1. Cu(NO3)2 [P-1], (011) surface: ML-DFT (r2SCAN) ionization energy 7.55 eV
2. BaLi2SiS4 [I-42m], (100) surface: ML-DFT (r2SCAN) ionization energy 6.37 eV
3. YTmBe2O5(1 1 -1) slab [P21/c]: ML-DFT (r2SCAN) (remark: 4f levels left out) ionization energy 5.86 eV
4. CsKNiCl4(1 0 -1) slab [P21/m]: ML-r2SCAN+U+rVV10 ionization energy 6.18 eV